Estimated by a model fitted to DFT

Pm-3m YPt3(100) on Pa-3 PdSb2(100) by surrogate r2SCAN+rVV10 => work per unit area to separate the interface into two free surfaces 2.7 J/m²
V(110) on PbF2(110) (fluorite structure) by surrogate r2SCAN+rVV10 (remark: this method failed a lab check: a work of adhesion's change between two substrates) => reversible work per unit area to separate the interface into two free surfaces 1.8 J/m²
film of F4̄3m NiMnSb(110) on I4/mmm Na₂HgO₂(110) by surrogate r2SCAN+rVV10 (remark: this method failed a lab check: work of separation) => work per unit area to separate the interface into two free surfaces 1.7 J/m²
Pt(111) in contact with TaN(110) (rock salt structure) by surrogate r2SCAN+rVV10 (remark: this method has passed no lab check, and failed one on pairs that react) => reversible work per unit area to separate the interface into two free surfaces 4.7 J/m²